# ML estimates (not calculations)

Crystal & Space group & System & Theory & Remark & Result \\
\hline
YLa2Ga & Cmcm & - & ML-r2SCAN, quasi-harmonic to first order & - & r2SCAN-calculated average linear thermal expansivity at T = 300 K 12.1 10⁻⁶/K \\
Au & Fm-3m & dilute Bi solute & ML-r2SCAN meta-GGA & - & solution energy E$_{sol}$ (elemental solute reference) 0.75 eV \\
Nb$_{3}$Os contact on GaAs(110) & - & - & ML-r2SCAN with HSE06 band edges & this method failed a lab check & Schottky barrier Φ$_{n}$ 0.51 eV \\
tetragonal Bi1 Ca1 Ru2 & #123 & - & ML-r2SCAN+rVV10 & - & bulk modulus B$_{0}$ 116 GPa \\
orthorhombic Au3 Pd1 Sr4 & #25 & - & ML-r2SCAN meta-GGA & - & modulus of elasticity in shear 19.6 GPa \\
orthorhombic Ba1 Cu1 Lu1 Se3 & #63 & H$_{i}$ & an ML model of the study of a defect (r2SCAN, against HSE06's band edges) & further charges may be stable & defect formation energy (DFE) with E$_{F}$ at the center of the band gap, under defect-favoring growth conditions 1.99 eV \\
orthorhombic Hg1 La1 Rb1 S3 & #63 & - & ML-r2SCAN meta-GGA & - & ε$_{elec}$ from r2SCAN 4.84 \\
tetragonal Al1 Cu2 Dy1 Ru5 & #139 & - & ML-r2SCAN meta-GGA & - & modulus of elasticity in shear 70 GPa \\
(0 2 3)-oriented orthorhombic In3 Mo2 V2 surface & #63 & - & ML-r2SCAN meta-GGA & - & workfunction 4.26 eV \\
Te-Ga-Ge-Se glass (18 at.% Ga, 16 at.% Ge and 16 at.% Se, balance Te) & - & - & an ML model of a learned potential & - & mass density 5.12 g/cm³ \\
monoclinic Cl3 K1 Tl1 & #15 & - & ML-r2SCAN+U+rVV10 & - & estimated bandgap 1.91 eV \\
hexagonal Ga(IO$_{3}$)$_{3}$ (gallium iodate) & #173 & N$_{O}$ & ML-HSE06 hybrid DFT & further charges may be stable & donor level (0/+1) above E$_{v}$ 1.65 eV \\